Properties predicted by machine learning (not calculations).

ML-r2SCANh run on SnAlRbSe4 (P-1, No. 2) finished: static relative permittivity = 8
ML-r2SCAN and r2SCAN+rVV10 run on NaCeTe2 (R-3m) finished: static relative permittivity = 13
ML-r2SCAN run on Zr2MgCaO6 (C2/c, No. 15) finished: static relative permittivity = 13
ML-r2SCAN run on lead titanium oxide (PbTiO3) (Cccm, No. 66) finished: static relative permittivity = 35
ML-r2SCAN run on Sc4Hf3La6Ca3O24 (I4/mmm, No. 139) finished: static relative permittivity = 37
ML-r2SCAN run on AgMg2GaSe4 (I-42m) finished: static relative permittivity = 8
ML-r2SCAN run on Ta4Ra5O15 (P-3c1, No. 165) finished: static relative permittivity = 38
ML-r2SCAN and r2SCAN+rVV10 run on Hf(H2AsO4)(AsO4)·2H2O (P21, No. 4) finished: static relative permittivity = 7
ML-r2SCAN run on AcScP2O8 (P-3m1, No. 164) finished: static relative permittivity = 13
ML-r2SCAN and r2SCAN+rVV10 run on Gd2O2BrCl (P4mm, No. 99) finished: static relative permittivity = 14
ML-r2SCAN and PBEsol+U run on ScZnON (Pmma, No. 51) finished: static relative permittivity = 20
ML-r2SCAN run on rubidium tellurate (Rb2TeO4) (C2/m, No. 12) finished: static relative permittivity = 7
ML-r2SCAN run on Cu3PSe2Te2 (Pmn21, No. 31) finished: static relative permittivity = 15
ML-r2SCAN run on EuSi(PO4)2 (Fddd) finished: static relative permittivity = 7
ML-r2SCAN run on SnSe3O8 (Ia-3) finished: static relative permittivity = 10
ML-r2SCAN and r2SCAN+rVV10 run on AgCuCdSiTe4 (I-4) finished: static relative permittivity = 12
ML-r2SCAN0 run on In2Ba3O6 (I4/mmm, No. 139) finished: static relative permittivity = 19
ML-r2SCAN run on C7H7ClO2S (P21/c, No. 14) finished: static relative permittivity = 3.9
ML-r2SCAN+rVV10 run on Bi2Be7F20 (Imm2, No. 44) finished: static relative permittivity = 7
ML-HSEsol run on CdMg3S2O2 (P2/c, No. 13) finished: static relative permittivity = 16
ML-r2SCANh run on ZrY12O20 (I23, No. 197) finished: static relative permittivity = 16
ML-r2SCAN run on In2CuAgSe4 (I-42m, No. 121) finished: static relative permittivity = 14
ML-r2SCAN0 run on Ta2InO6 (Cmmm, No. 65) finished: static relative permittivity = 43
ML-r2SCAN and r2SCAN+rVV10 run on ScCdCsSe3 (P21/m, No. 11) finished: static relative permittivity = 12
ML-r2SCAN+U and HSE06 run on Rh2BaO4 (Fd-3m, No. 227) finished: static relative permittivity = 11
ML-r2SCAN run on catangasite (Ca3Ga3TaSi2O14) (C2/c, No. 15) finished: static relative permittivity = 23
ML-r2SCAN0 run on VSbO5 (Cc, No. 9) finished: static relative permittivity = 11
ML-r2SCAN+U and HSE06 run on MoMn2Mg2SO8 (P-1, No. 2) finished: static relative permittivity = 10
ML-r2SCAN run on HfCa2SO6 (Cmc21, No. 36) finished: static relative permittivity = 10
ML-r2SCAN+U+rVV10 and HSE06 run on InF4 (C2/c, No. 15) finished: static relative permittivity = 6.2
ML-r2SCAN and r2SCAN+rVV10 run on Li7RaC3O3 (C2/m, No. 12) finished: static relative permittivity = 11
ML-r2SCAN+U and HSE06 run on MnTiP2O7 (C2, No. 5) finished: static relative permittivity = 12